- AgInTe2(110) with an Y2BiO2(103) overlayer: ML-r²SCAN+rVV10 with HSE06 band edges (remark: this method failed a lab check) electron injection barrier 0.18 eV
- HfO2(001) [Pbca] covered by Cs2O(0001): ML-r²SCAN+rVV10 with HSE06 band edges valence-band offset (Cs2O minus HfO2) 4.96 eV